Machine-learning estimates, not calculations

Calculations on CoAl(110) on SnO2(110) (rutile structure) with surrogate r2SCAN+rVV10 (remark: this method failed a lab check: a work of adhesion's change between two substrates) yield an interfacial work of separation of 2.15 J/m^2. With surrogate r2SCAN+rVV10, we obtain for HgPo(110)/Mn5Ge3(10-10) an interfacial work of separation of 1.49 J/m^2.